Machine-learning estimates for possibly hypothetical materials (not simulated directly):

Formula & Space group & Theory & Zero point energy [meV/atom] \\
\hline
Li2CoGeS4 & Pc & ML-r2SCAN meta-GGA & 47.0 \\
Al(SO₄)F & Pc, no. 7 & ML-r2SCAN meta-GGA & 99 \\
LiInSi & F-43m & ML-r2SCAN meta-GGA & 41.0 \\
Na₃RhO₃ & C2/m, no. 12 & ML-r2SCAN+U & 54.8 \\
Cs₂TiSeO₆ & R3, no. 146 & ML-r2SCAN meta-GGA & 62.6 \\
ordered Ca₂Mg₃TeSe₁.₅S₂.₅ & P6₃/mmc, no. 194 & ML-r2SCAN+rVV10 & 35.2 \\
BaCaCdP₂ & Cmc2₁, no. 36 & ML-r2SCAN+rVV10 & 30.1 \\
CaPtSO₆ & Iba2, no. 45 & ML-r2SCAN meta-GGA & 85 \\
NbAuSi & F-43m & ML-r2SCAN meta-GGA & 36.1 \\
Tl₂CaSe₂ & R3̄m, no. 166 & ML-r2SCAN+rVV10 & 18.3 \\
LiV₁₂Ga₃Se₁₆ & P6̄2m, no. 189 & ML-r2SCAN meta-GGA & 32.7 \\
V₃Mo₉S₅N₇ & R3, no. 146 & ML-r2SCAN meta-GGA & 62.3 \\
V₂(AsCa₄)₃ & P1̄, no. 2 & ML-r2SCAN+U & 26.3 \\
Cs₄Rb₂Co₃Ge₃O₁₂ & P1̄, no. 2 & ML-r2SCAN+U & 52.5 \\
Ca5Si12P3AuN19 & P-1 & ML-r2SCAN meta-GGA & 96 \\
BeAlTiO₄(OH) & P1, no. 1 & ML-r2SCAN meta-GGA & 117 \\